Estimates, from a fitted model

Columns: ML-estimated high-frequency dielectric constant; ML-estimated fundamental band gap [electronvolts]; ML-estimated volume per atom [Å³]; ML-estimated heat of formation [eV/atom]
K3MoCl7 | 2.9 1.84 27.5 -1.7
PbP2S6 | 6.3 2.44 23.0 -0.36
Tb2Se3 | 9 1.77 24.7 -2.1
YP0.06V0.94O4 | 3.9 3.72 13.23 -3.2
Mg0.88Fe0.12O | 3.2 3.91 9.55 -2.9
B2CuF8 | 1.8 4.44 12.13 -2.7
Sn2Bi2Te4Se | 34 0.32 31.6 -0.32
YCuSe2 | 7.3 1.84 23.3 -1.4
Fe0.5Mn0.5F2 | 2.2 6.15 12.68 -2.7
Ge3P2 | 17 0.94 20.0 -0.10
BaAl2H8 | 3.9 4.19 12.05 -0.27
orthorhombic SmScS3 (Pnma) | 7.1 2.01 21.5 -2.3
V0.95As0.05O1.01 | 7.7 0.15 9.74 -2.3
Co0.94Cu0.06Cr2S4 | 12 0.90 16.85 -0.77
Y2Se3 | 6.4 2.22 27.8 -2.1
CuC3 | 6.1 2.57 11.65 0.52
cubic SiV4S8 (F-43m) | 11 0.44 17.26 -1.1
Mg2SnHfN4 | 6.0 2.73 11.58 -1.1
SnP2Se6 | 9 1.64 26.0 -0.21
GaKTe2 | 6.5 1.65 32.2 -0.8
monoclinic Zn3SeO6 (P21/c) | 3.3 3.85 12.31 -1.4
Tl0.8In0.88Sn0.12Se2 | 7.8 1.76 28.5 -0.56
Se0.67Te0.33 | 14 1.19 28.1 -0.03
Cu0.25Ga0.75Br | 4.9 2.45 27.2 -0.78